Estimates, from a fitted model

# ML-estimated band gap E_g [electron volts]; ML-estimated mean atomic volume [Å³]; ML-estimated elastic modulus [gigapascals]
MoH₂Br₂O₃: 2.28 17.0 24.3
In₀.₈Ga₀.₂As₀.₁P₀.₉: 1.50 25 90
Ga₃CuP₂S₂: 2.05 19.5 109
LiNd3SnTe7 (P63): 0.93 31 49.9
Rb6Re3Te4Ni2F15: 1.61 20 34.0
NdCd3As3: 0.45 25 74
Mo₃CuFeO₈: 0.86 11.0 158
As₃.₂₈Hg₄InBr₂.₇₂: 1.64 28 33.1
RhLaSe₃ (Pnma, #62): 0.62 22 95
SrLi₂SiS₄ (I4̄2m, #121): 4.35 20 61
MnHoAsO: 0.97 17.2 101
CeSiSbO₅: 2.87 14.1 129
ZnY2S4: 2.78 24 76
Pb₃Ti₄Li₂O₁₂: 3.42 12.6 105
La0.995Gd0.005Cl3: 6.86 27 41.6
K2Hg3Se4 (P2/c): 1.87 29 28.9